Neural-network predictions for known or invented materials (not first-principles results)

With ML-r2SCAN+rVV10 with HSE06 band edges, we obtain for Ba<sub>5</sub>Nb<sub>4</sub>O<sub>15</sub>(0001) covered by HfRu(110) (remark: this method failed a lab check) a Φ<sub>Bn</sub> of 0.32 eV. With ML-r2SCAN+rVV10 with HSE06 band edges, we obtain for P6/mmm YB2(10-11) on C2/c V2Se9(110) (remark: this method failed a lab check) a Φ<sub>Bn</sub> of 0.70 eV. With ML-r2SCAN+rVV10 with HSE06 band edges, we obtain for CuAlS<sub>2</sub>(103) covered by Pd<sub>3</sub>Te<sub>2</sub>(010) (remark: this method failed a lab check) a Φ<sub>Bn</sub> of 2.04 eV. With ML-r2SCAN+rVV10 with HSE06 band edges, we obtain for Mg<sub>3</sub>BN<sub>3</sub>(10-10) covered by CuS<sub>2</sub>(110) (remark: this method failed a lab check) a Φ<sub>Bn</sub> of 1.76 eV. With ML-r2SCAN+rVV10 with HSE06 band edges, we obtain for AlSb(110) covered by TaIr<sub>3</sub>(100) (remark: this method failed a lab check) a Φ<sub>Bn</sub> of 0.96 eV. Calculations on P63/mmc WB2(0001) on F-43m AlSb(111)A, fit 3 with ML-r2SCAN+rVV10 with HSE06 band edges (remark: this method failed a lab check) yield a Φ<sub>Bn</sub> of 0.90 eV. Calculations on InSe(0001) [P-6m2] covered by ZrC(100) with ML-r2SCAN+rVV10 with HSE06 band edges (remark: this method failed a lab check) yield a Φ<sub>Bn</sub> of -0.26 eV. Calculations on C2/m CoGe(001) on P63/mmc LaSeF(10-10) with ML-r2SCAN+rVV10 with HSE06 band edges (remark: this method failed a lab check) yield a Φ<sub>Bn</sub> of 0.68 eV. Calculations on NaMnF<sub>3</sub>(111) [Pm-3m] covered by Ta(100) with ML-r2SCAN+rVV10 with HSE06 band edges (remark: this method failed a lab check) yield a Φ<sub>Bn</sub> of 1.89 eV. Calculations on P4/mmm FePt(101) on P4/nmm LaOF(101) with ML-r2SCAN+rVV10 with HSE06 band edges (remark: this method failed a lab check) yield a Φ<sub>Bn</sub> of 3.18 eV. Calculations on CsPbCl<sub>3</sub>(100) covered by LaCu<sub>2</sub>(0001) with ML-r2SCAN+rVV10 with HSE06 band edges (remark: this method failed a lab check) yield a Φ<sub>Bn</sub> of 0.42 eV. With ML-r2SCAN+rVV10 with HSE06 band edges, we obtain for P4/mmm CoPt(100) on I4/mmm Tb2O2Te(103) (remark: this method failed a lab check; 4f levels left out) a Φ<sub>Bn</sub> of 0.73 eV.